Estimates for ideal, clean interfaces

cubic LaMg (110) on top of hexagonal zinc (0001) by estimated r²SCAN+rVV10 -> work of separation 1.87 J/m²
P4/nmm HfSiS(001) on Fm-3m K2PdCl6(100) by estimated r²SCAN+rVV10 (remark: this method failed a lab check: work of separation) -> work of separation 0.22 J/m²
Fm-3m AcH2(111) on P21/m V2O5(001) by estimated r²SCAN+rVV10 (remark: this method failed a lab check: work of separation) -> work of separation 3.96 J/m²
P63/mmc Re(0001) on P3121 IrGe4(10-10) by estimated r²SCAN+rVV10 -> work of separation 3.44 J/m²
P63/mmc V2GaC(0001) on P-421c Pd4S(001) by estimated r²SCAN+rVV10 -> work of separation 4.95 J/m²
face-centered cubic gold (110) on top of cubic cadmium selenide (110) by estimated r²SCAN+rVV10 (remark: this method failed a lab check: work of separation) -> work of separation 1.02 J/m²
face-centered cubic platinum (111) on top of rhombohedral RbLuO2 (0001) by estimated r²SCAN+rVV10 (remark: this method failed a lab check: work of separation) -> work of separation 0.72 J/m²
hexagonal Pm (0001) on top of cubic carbon (111) by estimated r²SCAN+rVV10 (remark: this method failed a lab check: work of separation) -> work of separation 3.77 J/m²